Estimates, from a fitted model

Columns: ML-estimated band gap E_g [eV]; ML-estimated electronic dielectric constant; ML-estimated static dielectric constant; ML-estimated melting point [K]
CdSe₀.₈₈S₀.₁₂, 1.74, 6.1, 9.8, 1500
samarium magnesium oxide (Sm₂MgO₄), 5.15, 4.08, 21.9, 2300
Sb₈Se₂₄Si₃Te₃Zn₉, 1.38, 9.5, 26.5, 970
Cu2MoO4, 2.44, 5.4, 7.4, 1100
thallium ruthenium chloride (Tl₂RuCl₆), 1.63, 4.77, 11.0, 670
tungsten molybdenum selenide (W₀.₉₂Mo₀.₀₈Se₂), 1.59, 12.6, 12.7, 1600
indium gallium mercury selenide (In₁.₂₇Ga₀.₇₃HgSe₄), 1.66, 7.5, 12.8, 1100
AlS₉SbTb₄, 2.22, 6.8, 18.1, 1500
potassium ruthenium bismuth oxide (KRu₀.₃Bi₀.₇O₃), 1.31, 4.68, 15.1, 1100
trigonal Cs₃Bi₁.₈Sb₀.₂Cl₉ (P321), 3.01, 3.47, 11.1, 900
Bi₄LiO₁₂V₃, 1.85, 5.5, 42.2, 1400
strontium lead selenide (Sr₀.₁Pb₀.₉Se), 0.43, 20.0, 212, 1300
monoclinic Tl₂Hg₃Te₃.₉S₀.₁ (C2/c), 0.94, 12.5, 29.9, 730
potassium manganese arsenide (KMnAs₂), 0.56, 9.4, 13.4, 1100
cadmium strontium oxide (Cd₀.₆Sr₀.₄O), 2.94, 4.46, 17.3, 1800
zirconium niobium sulfide (ZrNbS₃), 0.34, 14.5, 26.4, 1800